Estimates for ideal, clean interfaces

WO<sub>3</sub>(−101) (monoclinic tungsten trioxide structure) covered by CuAu(101) | ML-estimated r2SCAN+rVV10 (remark: this method failed a lab check: a work of adhesion's change between two substrates) | work of interfacial separation per unit area 0.57 J/m²
marcasite-type NiSb<sub>2</sub>(010)/hexagonal YB<sub>2</sub>(10-10) | ML-estimated r2SCAN+rVV10 | interface separation energy 2.32 J/m²
cubic YSe(100)/cubic InP(100) | ML-estimated r2SCAN+rVV10 (remark: this method failed a lab check: work of separation) | interface separation energy 1.33 J/m²
Fm-3m Al(100) on C2/m CuAl(001) | ML-estimated r2SCAN+rVV10 | interface separation energy 3.1 J/m²
I-42m V3S(101) on P4/mmm FePt(001) | ML-estimated r2SCAN+rVV10 | interface separation energy 4.67 J/m²
tetragonal MoO<sub>2</sub>(001)/cubic Cs<sub>2</sub>TeBr<sub>6</sub>(100) | ML-estimated r2SCAN+rVV10 (remark: this method failed a lab check: work of separation) | interface separation energy 0.4 J/m²
bcc Mo(100)/tetragonal PdS(101) | ML-estimated r2SCAN+rVV10 (remark: this method failed a lab check: work of separation) | interface separation energy 3.93 J/m²
C15 MgCu<sub>2</sub>(100)/D022 NbGa<sub>3</sub>(001) | ML-estimated r2SCAN+rVV10 | interface separation energy 2.69 J/m²
monoclinic Pt<sub>5</sub>Se<sub>4</sub>(001)/WC-type ZrTe(11-20) | ML-estimated r2SCAN+rVV10 | interface separation energy 1.52 J/m²
bcc Nb(100)/trigonal HfS<sub>2</sub>(0001) | ML-estimated r2SCAN+rVV10 (remark: this method failed a lab check: work of separation) | interface separation energy 2.21 J/m²
β′-NbRu(111)/orthorhombic IrSi(101) | ML-estimated r2SCAN+rVV10 | interface separation energy 4.38 J/m²
tetragonal Ta<sub>4</sub>N<sub>5</sub>(001)/A15 Cr<sub>3</sub>Si(100) | ML-estimated r2SCAN+rVV10 | interface separation energy 3.4 J/m²